Estimates for ideal, clean interfaces

{"compound": "Cmce Ba2PdF6(100)/Fm-3m BaO(100)", "method": "estimated r2SCAN+rVV10", "work of separation (WoS) [J m⁻²]": 0.59}
{"compound": "Immm K2PtS2(011)/F-43m GaSb(110)", "method": "estimated r2SCAN+rVV10", "work of separation (WoS) [J m⁻²]": 0.27}
{"compound": "P4/nmm AgLaOS(102)/R-3m BaTiF6(11-20)", "method": "estimated r2SCAN+rVV10", "work of separation (WoS) [J m⁻²]": 0.66}
{"compound": "P63/mmc V2AlC(10-10)/R-3m B6P(10-11)", "method": "estimated r2SCAN+rVV10", "remark": "this method failed a lab check: work of separation", "work of separation (WoS) [J m⁻²]": 2.15}
{"compound": "Pnma PtSi(100)/Pm-3m NiAl(111)", "method": "estimated r2SCAN+rVV10", "work of separation (WoS) [J m⁻²]": 3.9}
{"compound": "P63/mmc BN(0001)/Fm-3m BaS(100)", "method": "estimated r2SCAN+rVV10", "work of separation (WoS) [J m⁻²]": 0.37}
{"compound": "Im-3m Fe(110)/Cmcm InPO4(001)", "method": "estimated r2SCAN+rVV10", "remark": "this method failed a lab check: work of separation", "work of separation (WoS) [J m⁻²]": 1.56}
{"compound": "P4/mbm Mo3B2(100)/Pmmn CuTe(001)", "method": "estimated r2SCAN+rVV10", "work of separation (WoS) [J m⁻²]": 2.09}
{"compound": "Pm-3m TbMg(100)/Cmcm YGe3(010)", "method": "estimated r2SCAN+rVV10", "work of separation (WoS) [J m⁻²]": 2.95}
{"compound": "Fm-3m Au(110)/Pm-3m ScPt3(110)", "method": "estimated r2SCAN+rVV10", "work of separation (WoS) [J m⁻²]": 3.77}
{"compound": "Fm-3m CaF2(111) on P21/c Ag2SiS3(10-1)", "method": "estimated r2SCAN+rVV10", "work of separation (WoS) [J m⁻²]": 0.24}
{"compound": "I-42m Cu2WS4(001)/I-42m Cu2ZnGeS4(001)", "method": "estimated r2SCAN+rVV10", "work of separation (WoS) [J m⁻²]": 0.65}
{"compound": "P-3m1 Ti2O(10-10)/I-42d AgGaTe2(110)", "method": "estimated r2SCAN+rVV10", "remark": "this method failed a lab check: work of separation", "work of separation (WoS) [J m⁻²]": 2.59}
{"compound": "I-42d AgInS2(110)/I-42d CdSnP2(110)", "method": "estimated r2SCAN+rVV10", "work of separation (WoS) [J m⁻²]": 1.3}
{"compound": "P63/mmc Ti3Al(0001)/R-3m Pt3Te4(0001)", "method": "estimated r2SCAN+rVV10", "work of separation (WoS) [J m⁻²]": 2.08}
{"compound": "Pnma CaTiO3(001)/P-4m2 InGaSb2(100) [zincblende (110)]", "method": "estimated r2SCAN+rVV10", "work of separation (WoS) [J m⁻²]": 0.53}